Approximate values: calculated results with some random noise added.

The approximate r2SCAN (VASP, relaxed) segregation energy from the bulk for the indium impurity occupying silicon site 1 in plane 2, surrounded by 4 Si, at an amorphous Ti₀.₃₃Si₀.₆₇ contact on silicon (sample 3) is about -0.6 eV.
According to approximate hybrid DFT (HSE06), the migration barrier (in all three dimensions) for Ar migration by the interstitial mechanism in Y3Al5O12 (Ia-3d, garnet, charge 0) (remark: In r2SCAN a form with the displaced host atom further from the guest, or the host further rearranged, lies up to 0.5 eV below the lowest compact form) equals 0.1 eV.
For a system consisting of a pair made of aluminum replacing magnesium and a magnesium-site vacancy in rock-salt magnesium oxide, the approximate hybrid DFT (HSE06) transition level above valence band (0/-1) is about 0.18 eV.
For selenium occupying Ge or Si lattice sites at the interface of Si₀.₇₅Ge₀.₂₅ on (110)-oriented silicon (at a coverage of 1.19 × 10¹⁴ atoms cm⁻²) (remark: the alloy is an ordered stand-in), we find the approximate hybrid DFT (HSE06) partition energy (inside Si0.75Ge0.25 less inside Si) to be about -0.1 eV.
The activation energy of diffusion that approximate DFT (r2SCAN) assigns to the molybdenum–vacancy pair moving on the cobalt sublattice in hcp cobalt (P6₃/mmc, No. 194) is 2.7 eV.
Approximate DFT (r2SCAN) predicts the migration barrier (within the (0 0 1) plane) for the nitrogen–vacancy pair moving on the oxygen sublattice in wurtzite beryllium oxide (P6₃mc, No. 186, +1 charge state) to be 2.5 eV.
Approximate LDA (VASP, on a learned potential's structure, grain ang: 16, mesh ang: 48, relaxed ang: 10) puts the segregation energy per defect for a Σ11(113) GB in Ir with interstitial Si (site 1) and substitutional H (compressed site) at -0.54 eV.
Note that the approximate r2SCAN with HSE06 band edges electron barrier for the CaAu₅/Ge (110) metal-semiconductor junction (remark: this method failed its lab check) is 0.45 eV.
For the PtSTe/WSe₂ vdW heterojunction (remark: this method failed a lab check: barrier for holes), we find the approximate r2SCAN+rVV10 with HSE06 band edges hole barrier from the lower sheet into the upper to be -0.39 eV.
What does approximate hybrid DFT (HSE06) give for the segregation energy (from the interior of Si0.5Ge0.5) of Si₀.₅Ge₀.₅ on Ge(001) with a substitutional Bi impurity (Ge or Si site) at the interface (at a coverage of 1.55 × 10¹⁴ atoms cm⁻²) (remark: the alloy is an ordered stand-in)? 0.00 eV.
What does approximate hybrid DFT (HSE06) give for the segregation energy (from the interior of Si0.5Ge0.5) of Si₀.₅Ge₀.₅ on Ge(001) with a substitutional Pb impurity (Ge or Si site) at the interface (at a coverage of 1.55 × 10¹⁴ atoms cm⁻²) (remark: the alloy is an ordered stand-in)? -0.1 eV.
Note that the approximate hybrid DFT (HSE06) binding energy (positive if they attract) (Se_As(+1) + Te_As(+1) → Se_As–Te_As(+2)) for a pair made of selenium replacing arsenic and tellurium replacing arsenic in cubic gallium arsenide is about -0.29 eV.
